Machine-learning estimates, not calculations

Task: estimate the ML-HSE06 result for a Mn–Ti defect pair (Mn_Hf–Ti_Hf) in baddeleyite-type HfO2 (remark: shallow levels aren't counted).
Answer: (2−/3−) thermodynamic transition level above the valence band edge 4.27 eV